| formula | functional | interface energy [J/m²] |
|---|---|---|
| YIr on InAlAs2(110) | ML-DFT (r2SCAN) | -0.21 |
| NiSi in contact with AlSb (001) | ML-DFT (r2SCAN) | 1.12 |
| LaC2 on diamond(001) | ML-DFT (r2SCAN) | 3.58 |
| Pt2Te3 on Si(001), with segregated Sb | ML-DFT (r2SCAN) | 0.35 |
| HfSn in contact with Si (110) | ML-DFT (r2SCAN) | 0.29 |
| YIr2 on CdSe(0001) | ML-DFT (r2SCAN) | -0.14 |
| NbH₂ in contact with Si (111) | ML-DFT (r2SCAN) | 0.90 |
| Nb₃Ga₂ in contact with GaSb (001) | ML-DFT (r2SCAN) | 1.08 |